Task: estimate the ML-r²SCAN result for the La-Mg-V-Pt compound La₂₈Mg₇V₃Pt₁₅ [I4̄2d].
Answer: shear modulus 18 GPa

Q: What does ML-r²SCAN give for a (110)-oriented surface of P₂RaSi [C2/c]?
A: The ionization potential is 3.2 eV.

Q: What does ML-r²SCAN give for the Y-Ti-In-Rh compound YTi₂In₁₂Rh₄ [P6₃/mmc]?
A: The shear modulus is 44 GPa.

Q: What does ML-r²SCAN give for FeLi₁₀SSe₅ [Pnn2]?
A: The mean electron mass is 10 electron masses.

Task: estimate the ML-r²SCAN with HSE06 band edges result for Y₅Si₃ on AlP(001) (remark: this method failed a lab check).
Answer: electron barrier 0.3 eV

Q: What does ML-r²SCAN+U and HSE06 give for Sc₂AlMoO₆ (scandium aluminum molybdenum oxide) [R3]?
A: The electronic permittivity is 4.4.

Q: What does ML-r²SCAN give for the strontium–tin anti-site defect pair in SrSnO₃ (strontium stannate) [Pm3̄m] (charge: 0)?
A: The energy to exchange two nearby atoms is 5.6 eV.

Q: What does ML-r²SCAN with HSE06 band edges give for H at an interstitial site in cubic hafnium pyrovanadate [Pa3̄] (under the most favorable growth conditions for the defect) (remark: further charges may be stable)?
A: The formation energy with Fermi level in mid gap is -0.4 eV.

Q: What does ML-r²SCAN+rVV10 give for glassy 87.7SiO₂-7P₂O₅-5.3BaO (mol%) (remark: a learned potential made the glass)?
A: The formation energy is -2.9 eV/atom.

Q: What does ML-r²SCAN+rVV10 with HSE06 band edges give for a TaAs₂(101̄)/Li₂S(111) Schottky contact (remark: this method failed a lab check)?
A: The electron barrier is 3.4 eV.

Task: estimate the ML-r²SCAN result for Cd₄SSe₃ [P4̄3m].
Answer: electronic permittivity by r2SCAN 6.3

Q: What does ML-r²SCAN+rVV10 give for CuZrTe₂ (copper zirconium telluride) [P2₁/m]?
A: The energy of formation is -0.7 eV per atom.

Q: What does ML-r²SCAN with HSE06's shift give for glassy 84.8HfO₂-10.5TeO₂-4.7La₂O₃ (mol%) (remark: a learned potential made the glass; this method failed a lab check)?
A: The estimated Tauc gap is 4.6 eV.

Q: What does ML-r²SCAN with HSE06 band edges give for LaPd5 on Si(001) (remark: this method failed a lab check)?
A: The electron barrier is 0.6 eV.

Task: estimate the ML-HSE06 result for a Ba substitutional on K in KCd₂GaS₄ (potassium cadmium gallium sulfide) [I4̄2m] (remark: further charges may be stable).
Answer: transition level above valence band (+1/0) 2.7 eV

Q: What does an ML model of a learned potential give for glassy As₄₉Ge₁₂Se₂₈Ga₁₁?
A: The density is 4.6 g/cm³.